Surrogate-model predictions

{"formula": "P-421m BaS3(001) on Fm-3m CaO(100)", "xc": "ML-r2SCAN+rVV10", "W_sep [J/m^2]": 0.32}
{"formula": "P42/mnm RuO2(110) on Pm-3n Mo3Ga(100)", "xc": "ML-r2SCAN+rVV10", "W_sep [J/m^2]": 3.67}
{"formula": "TaNi2(110) [I4/mmm]/Hf2S(0001) [P63/mmc] stack", "xc": "ML-r2SCAN+rVV10", "W_sep [J/m^2]": 4.36}
{"formula": "NdSe(100) [Fm-3m]/SrTe(100) [Fm-3m] stack", "xc": "ML-r2SCAN+rVV10", "remark": "this method failed a lab check: work of separation", "W_sep [J/m^2]": 0.48}
{"formula": "ZrTe3(10-1) [P21/m]/Nb3S4(10-10) [P63/m] stack", "xc": "ML-r2SCAN+rVV10", "W_sep [J/m^2]": 1.28}
{"formula": "Pm-3m TbMg(100) on Pnma IrGe(001)", "xc": "ML-r2SCAN+rVV10", "W_sep [J/m^2]": 3.64}
{"formula": "Zn(0001) on HfC(001) (rock salt structure)", "xc": "ML-r2SCAN+rVV10", "remark": "this method has passed no lab check, and failed one on pairs that react", "W_sep [J/m^2]": 1.84}
{"formula": "Ta2Se(001) [P4/nmm]/Cu2ZnGeS4(001) [I-42m] stack", "xc": "ML-r2SCAN+rVV10", "remark": "this method failed a lab check: work of separation", "W_sep [J/m^2]": 0.44}